Estimates, from a fitted model

# ML-estimated band gap energy [eV]; ML-estimated Debye temperature [K]
Hg₂SiSe₄: 1.61, 170
ErWO₄Br: 3.33, 254
NaTmSe₂: 3.18, 246
CdBaH₉: 4.17, 267
Cs₃Ta₂AsSe₁₁: 1.48, 138
Ba₃Sb₂H₇: 1.60, 214
Gd2ZnS4 (Fd-3m): 2.55, 274
Na₂O₀.₁₂S₁.₈₈: 2.19, 291
CdSnSb₂: 0.09, 197
Na₂Cd(GeO₃)₂: 3.86, 360
Li₀.₇Zn₀.₅Ge₁.₅Ga₀.₃N₃: 3.41, 608
Mg(BiB3)2: 1.06, 392
Tl₀.₉₉Cu₀.₀₁InAs₂Se₆: 1.45, 159
KTa₂SI₃O₁₄: 3.66, 261
Ag₂HgGeS₄: 1.82, 204
Ca₀.₉₈Mg₀.₀₂CO₃: 6.98, 502
VCu2.7Li0.3S4: 1.42, 283
Ag₃Cs₃Ta₂Te₈: 1.46, 110
Ba₀.₈Sr₁.₂YNbO₆: 3.92, 453
TlHoTe₂: 0.98, 157
Na₃Lu₂Co₂SbO₉: 2.40, 413
CuHSe4Tl2: 0.95, 157
YAlTe3 (Ama2): 1.46, 176
NaSeO₂F: 4.79, 287